Machine-learning estimates for known or invented materials.

| crystal | symmetry | theory | VB spin splitting [meV] |
|---|---|---|---|
| MgInTlH6 | I-4, #82 | ML-r2SCAN + spin-orbit coupling | 3.79 |